Approximate values: calculated results with some random noise added.

Approximate r2SCAN meta-GGA | a defect pair of a substitutional beryllium impurity at the silicon site and a substitutional aluminum impurity at the silicon site in 4H-carborundum (P6_3mc, hexagonal) | pairing energy for Al_Si′ + Be_Si′′ → (Al_Si-Be_Si)′′′ (energy released on pairing) | -0.80 eV
Going by approximate PBE0, the pairing energy for Mg_Zr^× + Sc_Zr′ → (Mg_Zr-Sc_Zr)′ (energy released on pairing) for a defect pair of a substitutional scandium impurity at the zirconium site and a substitutional magnesium impurity at the zirconium site in baddeleyite (zirconium(IV) oxide) should be about 0.5 eV.
Density functional theory with approximate r2SCAN meta-GGA puts the pairing energy for Al_Zr^× + Ga_Hf^× → (Al_Zr-Ga_Hf)^× (energy released on pairing) for a defect pair of a substitutional gallium impurity at the hafnium site and a substitutional aluminum impurity at the zirconium site in HfZrO4 (hafnium zirconate) (Pc, monoclinic, ordered mixed crystal) (remark: the host may rearrange around Al_Zr–Ga_Hf(0)) at about 0.58 eV.
The approximate HSE06 hybrid DFT number for the pairing energy for C_Si^× + H_i^× → (C_Si-H_i)^× (energy released on pairing) of a defect pair of the hydrogen interstitial and a substitutional carbon impurity at the silicon site in zinc-blende SiGe (ordered mixed crystal) (remark: C_Si–H_i can rearrange into a lower defect; C_Si(0) can rearrange into a lower defect) is about 1.38 eV.
What does approximate HSE06 hybrid DFT give for the pairing energy for C_As′ + Te_As^• → (C_As-Te_As)^× (energy released on pairing) of a defect pair of a substitutional tellurium impurity at the arsenic site and a substitutional carbon impurity at the arsenic site in CuAu-I ordered InGaAs2 (ordered mixed crystal)? 0.40 eV.
